Estimated by a model fitted to DFT

hexagonal Tc(0001) on top of tetragonal CuAl$_2$(101)
functional: surrogate r2SCAN+rVV10
work of separation: 3.94 J/m^2

Mo(110)/cubic perovskite-type KMgF$_3$(110) interface
functional: surrogate r2SCAN+rVV10
remark: this method failed a lab check: a work of adhesion's change between two substrates
work of separation: 0.73 J/m^2